Task: estimate the ML-r2SCAN meta-GGA result for Ca4Cl13InRu2Te (P-1).
Answer: bulk modulus 22.4 GPa

Q: What does ML-r2SCAN meta-GGA give for MoO9Sr3Y2 (C2/m)?
A: The E_f is -3.19 eV/atom.

Task: estimate the ML-rev-vdW-DF2 result for Ge2SnTe3 (P-3m1).
Answer: predicted energy band gap 0.00 eV

Task: estimate the ML-r2SCAN meta-GGA result for NaPd2Sc (Fm-3m).
Answer: E_f -0.52 eV/atom

Q: What does ML-r2SCAN meta-GGA give for BaBiO4Rb (I4mm)?
A: The directionally averaged lattice thermal conductivity κl at room temperature for a monoisotopic composition (Peierls–Boltzmann equation, r2SCAN) is 2.54 W/(m·K).

Task: estimate the ML-r2SCAN meta-GGA result for crystalline Tc3Mo on amorphous Al2O3 (remark: a learned potential made the glass; this method failed a lab check).
Answer: effective work function (EWF) 4.44 eV

Q: What does ML-r2SCAN meta-GGA give for Na2P3Si3 (C2/m)?
A: The bulk modulus is 38.4 GPa.

Task: estimate the ML-r2SCAN meta-GGA result for the (114) surface of Ti6Co2Ir (Immm).
Answer: specific surface energy 2.26 J m⁻²

Task: estimate the ML-r2SCAN with HSE06 band edges result for La2Sb on GaN(10-10) (remark: this method failed a lab check).
Answer: n-type barrier height 0.77 eV

Task: estimate the ML-r2SCAN0 result for Ba3O9Y4 (P-1).
Answer: static εr 20.5

Q: What does ML-r2SCAN+rVV10 with HSE06 band edges give for the Co (0001)–Li2O (111) (antifluorite type) interface?
A: The n-type barrier height is 5.21 eV.

Task: estimate the ML-r2SCAN+rVV10 result for the (211) F4Fr2Mg surface (I4/mmm).
Answer: specific surface energy 0.41 J m⁻²